Estimates for ideal, clean interfaces

Q: What does ML-estimated r²SCAN+rVV10 give for hexagonal Mg(0001)/γ-Ni(111)?
A: The work of separation is 2.9 J/m^2.

Task: estimate the ML-estimated r²SCAN+rVV10 result for body-centered cubic Nb(110)/rhombohedral Ga$_2$O$_3$(0001) (remark: this method failed a lab check: work of separation).
Answer: work of separation 2.1 J/m^2

Q: What does ML-estimated r²SCAN+rVV10 give for trigonal Ho$_2$O$_2$Se(0001)/tetragonal BaTiO$_3$(100)?
A: The work of separation is 1.6 J/m^2.

Task: estimate the ML-estimated r²SCAN+rVV10 result for Fm-3m LuS(100) on Cmcm TiSi2(010).
Answer: work of separation 2.1 J/m^2

Q: What does ML-estimated r²SCAN+rVV10 give for hexagonal Ho(0001)/cubic SrS(100) (remark: this method failed a lab check: work of separation)?
A: The work of separation is 1 J/m^2.

Q: What does ML-estimated r²SCAN+rVV10 give for P63/m Nb3Se4(10-10) on Fd-3m C(110) (remark: this method failed a lab check: work of separation)?
A: The work of separation is 2.1 J/m^2.

Task: estimate the ML-estimated r²SCAN+rVV10 result for orthorhombic Ti$_3$B$_4$(001)/antifluorite Ir$_2$P(110).
Answer: work of separation 4.5 J/m^2

Task: estimate the ML-estimated r²SCAN+rVV10 result for orthorhombic Ru$_2$Si(100)/rhombohedral RbLaSe$_2$(11-20) (remark: this method failed a lab check: work of separation).
Answer: work of separation 1.6 J/m^2

Q: What does ML-estimated r²SCAN+rVV10 give for rhombohedral Pt$_2$Te$_3$(0001)/orthorhombic Mo$_2$C(101)?
A: The work of separation is 2 J/m^2.

Task: estimate the ML-estimated r²SCAN+rVV10 result for P-6m2 WC(10-11) on Fm-3m Ir(111).
Answer: work of separation 5.1 J/m^2

Task: estimate the ML-estimated r²SCAN+rVV10 result for the CoSi(110)/NiAl(110) interface (remark: this method has passed no lab check, and failed one on pairs that react).
Answer: work of separation 2.8 J/m^2

Q: What does ML-estimated r²SCAN+rVV10 give for Gd₂BiO₂(101) (I4/mmm) on a Cs₂PtCl₆(110) (Fm3̄m) substrate (remark: this method failed a lab check: work of separation)?
A: The work of separation is 1.1 J/m^2.